# Neural-network predictions for materials that may not exist

At the ML-r²SCAN level, La2CuCa (space group #225) shows a permittivity at 633 nm (ε2) of 14.
According to ML-r²SCAN, V2Cu3Ir3 (space group #38) has a permittivity at 633 nm (ε2) of 41.